BaGa2HfPd (P4/mmm) was studied in ML-DFT (r2SCAN), where its bare plasma frequency ω_pl equals 3.08 eV.

Cu2HfNi3 (R3m) was studied in ML-DFT (r2SCAN), where its bare plasma frequency ω_pl equals 3.40 eV.

Within ML-DFT (r2SCAN), La11CuNiAg3Sn3 (Pmmm) is found to have a bare plasma frequency ω_pl of 1.91 eV.

Within ML-DFT (r2SCAN), Hf2IrMo (P4/mmm) is found to have a bare plasma frequency ω_pl of 5.24 eV.

Ag3Co (P-3m1) was studied in ML-DFT (r2SCAN), where its bare plasma frequency ω_pl equals 6.46 eV.

Within ML-DFT (r2SCAN), Ba2RhSr4Zn2 (Imm2) is found to have a bare plasma frequency ω_pl of 2.12 eV.

CIn2TeTi6 (Fm-3m) was studied in ML-DFT (r2SCAN), where its bare plasma frequency ω_pl equals 1.66 eV.

Within ML-DFT (r2SCAN), Ga9Ir2Sc3 (Immm) is found to have a bare plasma frequency ω_pl of 3.08 eV.

Cu2Fe3MnRhZn2 (P-3m1) was studied in ML-DFT (r2SCAN), where its bare plasma frequency ω_pl equals 4.66 eV.

AuPrZn (Pnma) was studied in ML-DFT (r2SCAN), where its bare plasma frequency ω_pl equals 3.42 eV.

BCr6P (C2) was studied in ML-DFT (r2SCAN), where its bare plasma frequency ω_pl equals 1.41 eV.

Within ML-DFT (r2SCAN), CuMgSn3 (Cmmm) is found to have a bare plasma frequency ω_pl of 5.61 eV.